Surrogate-model predictions

estimated r2SCAN+rVV10 run on hexagonal InGaO3 (11-20) on orthorhombic SrHfO3 (010) finished: work of separation W_sep = 2.14 J/m2
estimated r2SCAN+rVV10 run on monoclinic As2Te3 (201) on cubic TaRuSb (110) finished: work of separation W_sep = 1.65 J/m2
estimated r2SCAN+rVV10 run on cubic TiIr3 (100) on hexagonal AlB2 (10-12) finished: work of separation W_sep = 5.19 J/m2
estimated r2SCAN+rVV10 run on Fd-3m YPt2(110) on F-43m YNiSb(110) (remark: this method failed a lab check: work of separation) finished: work of separation W_sep = 2.61 J/m2
estimated r2SCAN+rVV10 run on P-62m Pd2Si(11-21) on R-3c Zr3O(10-11) finished: work of separation W_sep = 3.35 J/m2
estimated r2SCAN+rVV10 run on P63/mmc Dy(0001) on P63/mmc MnTe(0001) (remark: this method failed a lab check: work of separation) finished: work of separation W_sep = 1.75 J/m2
estimated r2SCAN+rVV10 run on orthorhombic Nb2B3 (010) on rhombohedral Y6WO12 (01-12) (remark: this method failed a lab check: work of separation) finished: work of separation W_sep = 1.74 J/m2
estimated r2SCAN+rVV10 run on hexagonal CrSb (10-10) on cubic CaSe (100) (remark: this method failed a lab check: work of separation) finished: work of separation W_sep = 0.32 J/m2